# Predictions of a model fitted to DFT for known or invented materials

PdTe2O7 (P2_1/c) | ML-DFT (r2SCAN) | first-order pressure coefficient of the electronic gap: 17 meV/GPa
Li4Cd2Si5Ag6Sn3O23 (P-1) | ML-DFT (r2SCAN) | first-order pressure coefficient of the electronic gap: 13 meV/GPa
IrFr2F6 (C2/m) | ML-DFT (r2SCAN) | first-order pressure coefficient of the electronic gap: -22 meV/GPa
Au7Ta7HfSr17O47 (P2_1/m) | ML-DFT (r2SCAN) | first-order pressure coefficient of the electronic gap: 12 meV/GPa
YBiO3 (Pnma) | ML-DFT (r2SCAN) | first-order pressure coefficient of the electronic gap: 10 meV/GPa
Li4RaBaP4O14 (C2/c) | ML-DFT (r2SCAN) | first-order pressure coefficient of the electronic gap: 86 meV/GPa
Pd5Ba6O15 (C2) | ML-DFT (r2SCAN) | first-order pressure coefficient of the electronic gap: 4 meV/GPa
LaYIrO6 (P312) | ML-r2SCAN+U | first-order pressure coefficient of the electronic gap: -6 meV/GPa
TiCaO3 (P2_1/c) | ML-DFT (r2SCAN) | first-order pressure coefficient of the electronic gap: 12 meV/GPa
Ru3Al2Ti3K2O16 (C2) | ML-DFT (r2SCAN) | first-order pressure coefficient of the electronic gap: 1 meV/GPa
Fe6MgSr7F34 (C2/m) | ML-r2SCAN+U | first-order pressure coefficient of the electronic gap: -14 meV/GPa
MnNiGdO6 (P-31c) | ML-DFT (r2SCAN) | first-order pressure coefficient of the electronic gap: 3 meV/GPa